Estimates, from a fitted model

For each compound: ML-estimated formation enthalpy per atom [eV/atom]; ML-estimated melting point [K]; ML-estimated highest optical phonon frequency [cm⁻¹]; ML-estimated atomic volume [Å³]; ML-estimated bulk modulus [gigapascals]
Ag₂NaS₂, -0.51, 1034, 293, 20.4, 47.9
Ce₃Ni, -0.23, 770, 186, 27.9, 27.5
AgCaF₇Fe₂, -2.7, 1156, 526, 13.22, 78
Zr2Zn9Br2N8, -0.74, 1679, 712, 14.29, 114
H₂O₂Pb, -1.0, 688, 3634, 12.74, 21.1
CuPd₃, -0.08, 1526, 226, 14.07, 177
F₄LuNa, -4.0, 1223, 446, 12.54, 77
Mo₃O₁₀Rb₂ [C2/c], -2.1, 862, 989, 17.32, 22.5
Br₂Eu, -2.4, 1044, 146, 31.8, 28.8
Ca2SiS4, -1.8, 1597, 536, 24.0, 47.0
SbHfI, -0.76, 1412, 202, 31.8, 27.8
NdSi₁₁Zr₃, -0.57, 1755, 433, 17.04, 121
F₄Na₂Pt, -2.3, 858, 535, 13.72, 38.7
Ti₁.₈Co₀.₂CuS₄, -1.2, 1395, 399, 17.70, 100
MgO₂, -2.1, 1713, 889, 9.47, 151
Li₃O₄, -1.4, 848, 894, 8.90, 54
AlH₃N₂, -0.64, 730, 3223, 9.72, 29.5
TmZr, -0.08, 1720, 141, 26.5, 62
Cl₄Cs₂Sn [P4/mmm], -1.8, 706, 157, 37.0, 14.8
RbFeBr3, -1.3, 789, 224, 29.7, 17.4
ordered Mg₀.₃₇₅Zn₀.₆₂₅O, -2.3, 2122, 601, 11.90, 130
Cl₂IKO₂, -1.0, 525, 652, 23.5, 14.2
La₃Ni, -0.21, 905, 144, 30.5, 31.7
NH4In(MoO4)2, -1.5, 833, 2173, 12.10, 41.1
S₃Te₄Y₂, -1.2, 1238, 302, 26.3, 47.5
Ti₁.₀₀₇S₁.₈₂Se₀.₁₈, -1.4, 1410, 375, 19.38, 48.5
Sc₂Ta, -0.03, 1834, 226, 22.0, 81
La0.97Bi0.03Cl2.9, -2.8, 1121, 233, 26.7, 38.1
F₂₁O₃RbZn₁₃, -2.6, 1230, 651, 11.87, 95
Sc2Bi, -0.70, 2044, 238, 24.0, 69
ClH₂NaO, -1.5, 581, 2468, 13.69, 22.6
CaSSe₂W, -1.2, 1479, 380, 22.1, 59